Properties predicted by machine learning for real and hypothetical materials (not calculations).

Q: What does ML-r²SCAN give for YIn2 (space group I41/amd)?
A: The average linear thermal expansion coefficient at 300 K is 14.9 10⁻⁶/K.

Q: What does ML-r²SCAN, quasi-harmonic to first order give for Cu3Pd3ScZn5 (space group Cmcm)?
A: The average linear CTE at 300 K (r2SCAN) is 16.1 10⁻⁶/K.

Task: estimate the ML-r²SCAN, quasi-harmonic to first order result for Ge4Mn3Si3Ti9 (space group C2).
Answer: average linear CTE at 300 K (r2SCAN) 10.0 10⁻⁶/K

Task: estimate the ML-r²SCAN result for NNi4Zr (space group F-43m).
Answer: average linear thermal expansion coefficient at 300 K 9.5 10⁻⁶/K